1. CuMnGaSe3 [Cm], Ga on Mn's site: ML-r2SCAN with HSE06 band edges (remark: further charges may be stable) transition level above valence band (+1/0) 1.25 eV
2. silver aluminate [R-3m], Si substitutional on Al (Si_Al): ML-DD-RSH-CAM (remark: further charges may be stable) transition level above valence band (+1/0) 3.42 eV
3. MgGd2S4 [Fd-3m], S vacancy (V_S): ML-r2SCAN with HSE06 band edges (remark: further charges may be stable) transition level above valence band (+1/0) 2.59 eV
4. SiAsS [Pnna], antisite Si on the S sublattice (Si_S): ML-HSE06 (remark: further charges may be stable) transition level above valence band (+1/0) 0.93 eV